an ML model of an optimally tuned hybrid with spin-orbit coupling gives Ga₂Se₁₀S [C2/m] an estimated Eg of 1.9 eV.
ML-DFT-HSE06 predicts that the manganese rhodium antimonide MnRh₃Sb₄ [P2/m] has an estimated Eg of 0.0 eV.
ML-DFT-HSE06 gives the zirconium iodide ZrI₂ [P-1] an estimated Eg of 0.8 eV.
ML-HSE06+D3 gives Ca₃AsP [R-3] an estimated Eg of 2.0 eV.
ML-DFT-HSE06 gives Cs₂K₆Ce₂UF₁₈ [P1] an estimated Eg of 2.3 eV.
ML-DFT-HSE06 predicts that the rubidium strontium chloride Rb₂Sr₃Cl₈ [C2/m] has an estimated Eg of 6.5 eV.
ML-DFT-HSE06 predicts that Ba₂YHO₃ [P4/nmm] has an estimated Eg of 4.5 eV.
ML-DD-r²SCANH predicts that Si2AlP [I-42d] has an estimated Eg of 1.4 eV.
ML-DFT-HSE06 gives the indium iron sulfide InFeS₃ [Pnma] an estimated Eg of 1.8 eV.
ML-DFT-HSE06 predicts that NaCaCrH₃F₃ [Cmc2₁] has an estimated Eg of 4.4 eV.
ML-DFT-HSE06 gives BaTbPuMn3O11 [P4212] (remark: 4f levels left out) an estimated Eg of 1.3 eV.
ML-DFT-HSE06 predicts that Ni2Sc [I4/mmm] has an estimated Eg of 0.0 eV.
ML-DFT-HSE06 predicts that C₁₃H₁₁NCuO₆ [Pna2₁] has an estimated Eg of 3.7 eV.
ML-G0W0 with spin-orbit coupling predicts that the barium cadmium telluride BaCdTe₂ [R-3m] has an estimated Eg of 1.9 eV.
ML-DFT-HSE06 predicts that MgSi₁₀Ga₂O₂₄ [Cm] has an estimated Eg of 6.3 eV.
ML-DFT-HSE06 predicts that the cesium lead sulfide Cs₆PbS₄ [P6₃mc] has an estimated Eg of 2.4 eV.
ML-DFT-HSE06 predicts that the yttrium sodium mercury fluoride YNaHg₂F₈ [I-4m2] has an estimated Eg of 4.3 eV.
ML-DFT-HSE06 predicts that the magnesium strontium nitride Mg₄SrN₂ [I4₁/amd] has an estimated Eg of 0.0 eV.
ML-DFT-HSE06 gives Li₂CoP₂S₆ [P312] an estimated Eg of 3.0 eV.
ML-DFT-HSE06 predicts that Mg2GaAlO5 [Cmc21] has an estimated Eg of 5.4 eV.
ML-DFT-HSE06 predicts that the yttrium bismuth cobalt selenide YBiCo₂Se₅ [Pm] has an estimated Eg of 1.3 eV.
ML-DFT-HSE06 gives NiB₃SbTe₃S [Pmn2₁] an estimated Eg of 0.7 eV.
ML-DFT-HSE06 gives the scandium magnesium boride Sc₂MgB₆ [R-3m] an estimated Eg of 0.0 eV.
ML-DFT-HSE06 predicts that BiAuPt2O8 [I-4m2] has an estimated Eg of 0.0 eV.
ML-GW (G0W0 from r²SCAN) predicts that the silver indium sulfide AgIn₅S₈ [P-42m] has an estimated Eg of 1.8 eV.
ML-DD-r²SCANH with spin-orbit coupling predicts that Ca2IrH5 [Cmc21] has an estimated Eg of 1.8 eV.
ML-DFT-HSE06 predicts that Rb₆ICl₅ [C2/m] has an estimated Eg of 5.5 eV.
ML-DFT-HSE06 gives Rb3SeS2 [I4122] an estimated Eg of 2.3 eV.
ML-DFT-HSE06 predicts that the terbium iridium iodide Tb₆IrI₁₀ [P-1] (remark: 4f levels left out) has an estimated Eg of 0.4 eV.
ML-GW (G0W0 from HSE06) predicts that BaNb₂O₆(SO₃) [P2₁] has an estimated Eg of 5.5 eV.
ML-DFT-HSE06 gives Cs2TlGdHF5 [P3m1] an estimated Eg of 4.9 eV.
ML-DFT-HSE06 gives Sc6In2GaN9 [P-3m1] an estimated Eg of 1.6 eV.